# ML estimates for materials that may not exist

Within ML-HSE06, SbZnF5 (C2/c) is found to have an electronic permittivity of 2.50.